crystal; symmetry; system; functional; remark; result
copper oxysulfate; C2/m, no. 12; -; ML-r2SCAN and HSE06; -; electronic permittivity 3.2
SbSe2; C2; -; ML-r2SCAN+rVV10; -; mean electron effective mass 0.3 electron masses
Bi2Se3; Pnma; F on Se's site, in the growth that favours it most; ML-r2SCAN+rVV10 with HSE06 band edges; further charges may be stable; formation energy with Fermi level in mid gap 0.3 eV
a-Ho0.6Sr0.4O1.3 on GaN; -; -; ML-r2SCAN with hybrid band edges; "a learned potential made the glass; this method failed a lab check; 4f levels left out"; electron barrier 1.4 eV
Zr5Si; R32; (21-31) surface; ML-r²SCAN; -; surface energy 1.8 J/m²
Ca2GeO4; Cmc21; -; ML-r²SCAN; -; electronic permittivity 3.6
(110)-oriented Ag6Zn7 surface; I4/mmm, no. 139; -; ML-r²SCAN; -; work function 4.5 eV
Im-3m Fe(110) on I-42d CuInTe2(110); -; -; ML-r2SCAN+rVV10 with HSE06 band edges; this method failed a lab check; electron barrier 0.1 eV
In dissolved in Al at 900 K; -; -; ML-r²SCAN; -; free energy of segregation to grain boundaries -0.5 eV
NiAl (110)/lithium metasilicate-type Li2SiO3 (100); -; -; ML-r2SCAN+rVV10 with HSE06 band edges; -; electron barrier 3.2 eV
crystalline Nb3Ti gate on a-Al2O3, interfacial oxygen 4.5 nm⁻²; -; -; ML-r²SCAN; "a learned potential made the glass; this method failed a lab check"; effective work function 4.0 eV
cadmium telluride; P6422, no. 181; lithium atom occupying a cadmium lattice site; ML-HSE; further charges may be stable; transition level above valence band (0/-1) 0.0 eV
InAlAs2 (001)–ReSi interface; -; -; ML-r2SCAN with HSE06 band edges; this method failed a lab check; electron barrier 0.6 eV
1L-PdSe2 supported on Pd (111); -; -; ML-r2SCAN+rVV10; -; unrelaxed work of separation 1.8 J/m²
alumotantite (aluminum tantalate); -; hydrogen interstitial defect; an ML model of the study of a defect (r2SCAN, against HSE06's band edges); further charges may be stable; defect's formation energy in mid-gap, under the growth that favours it 0.1 eV
NaGaH3; Pnma, no. 62; -; ML-r²SCAN; -; estimated band gap 3.3 eV
Pnma LaAsTe(101) on P63/mmc GaSe(0001); -; -; ML-r2SCAN+rVV10 with HSE06 band edges; -; valence offset (film less substrate) 1.3 eV
(001)-oriented Rb2PuBr4F2 surface; C2/m, no. 12; -; ML-r2SCAN+rVV10; -; surface energy 0.2 J/m²
3C-SiC (100)–ScRh interface; -; -; ML-r2SCAN with HSE06 band edges; this method failed a lab check; electron barrier 0.4 eV
Be2AlPN4; I-4, no. 82; -; ML-HSE; -; electronic permittivity 4.2
Gd3NbPd; R3, no. 146; -; ML-r²SCAN; -; bulk modulus 61 GPa
CuV3(PO4)6; R3, no. 146; -; ML-r²SCAN; -; shear modulus 45 GPa
La6Fe2In; Immm, no. 71; -; ML-r²SCAN; -; estimated band gap 0.0 eV
Sr3Li3Cr4O13; Im-3, no. 204; -; ML-r2SCAN+rVV10; -; bulk modulus 148 GPa